Estimates for ideal, clean interfaces

crystal & method & remark & result \\
\hline
Nb$_{5}$Se$_{4}$(100) (I4/m) on gallium oxide (01$\bar{1}$2) (R$\bar{3}$c) & estimated r²SCAN+rVV10 & this method failed a lab check: work of separation & interface separation energy 0.76 J m-2 \\
rhenium(0001)–calcium oxide (110) (rock salt type) interface & estimated r²SCAN+rVV10 & this method failed a lab check: a work of adhesion's change between two substrates & work of interfacial separation per unit area 1.65 J m-2 \\